# A fitted model's guesses for real and hypothetical materials (not simulated directly)

Task: estimate the ML-r2SCAN+U and HSE06 result for CaGe2O7V (#5).
Answer: static relative permittivity 18

Task: estimate the ML-hybrid DFT (HSE06) result for K2O25Pd12 (#1).
Answer: static relative permittivity 11